Output of a DFT surrogate for real and hypothetical materials (not simulated directly).

With ML-r2SCAN, we obtain for a-SiO₂/(Bi,Rb)O_x/a-HfO₂ (Bi:Rb = 75:25 in the interlayer) (remark: a learned potential made the glass; this method failed a lab check; the HfO2 is largely crystalline) a shift in threshold voltage of -1.17 V.

With ML-r2SCAN, we obtain for amorphous SiO2/HfO2 with an oxide layer of 75% Sc and 25% Ba (remark: a learned potential made the glass; this method failed a lab check; the HfO2 is largely crystalline) a shift in threshold voltage of -0.56 V.

Calculations on a-SiO₂/(La,W)O_x/a-HfO₂ (La:W = 75:25 in the interlayer) with ML-r2SCAN (remark: a learned potential made the glass; this method failed a lab check; the HfO2 is largely crystalline) yield a shift in threshold voltage of -0.50 V.

With ML-r2SCAN, we obtain for a-SiO₂/(U,Sn)O_x/a-HfO₂ (U:Sn = 75:25 in the interlayer) (remark: a learned potential made the glass; this method failed a lab check; the HfO2 is largely crystalline) a shift in threshold voltage of -0.19 V.

With ML-r2SCAN, we obtain for amorphous SiO2/HfO2 with an oxide layer of Ac (remark: a learned potential made the glass; this method failed a lab check; the HfO2 is largely crystalline) a shift in threshold voltage of -0.60 V.

With ML-r2SCAN, we obtain for a-SiO₂/(Pr,Pa)O_x/a-HfO₂ (Pr:Pa = 75:25 in the interlayer) (remark: a learned potential made the glass; this method failed a lab check; the HfO2 is largely crystalline) a shift in threshold voltage of -0.43 V.

Calculations on a-SiO₂/(Tb,Ba)O_x/a-HfO₂ (Tb:Ba = 75:25 in the interlayer) with ML-r2SCAN (remark: a learned potential made the glass; this method failed a lab check; the HfO2 is largely crystalline) yield a shift in threshold voltage of -0.72 V.

With ML-r2SCAN, we obtain for a-SiO₂/(Eu,Sc)O_x/a-HfO₂ (Eu:Sc = 75:25 in the interlayer) (remark: a learned potential made the glass; this method failed a lab check; the HfO2 is largely crystalline) a shift in threshold voltage of -0.35 V.